Surrogate-model predictions

[ML-r2SCAN+rVV10] cubic BaNbO3(100) on top of cubic K2SiF6(110) (remark: this method failed a lab check: work of separation): ideal work of separation (W_sep) = 0.6 J m-2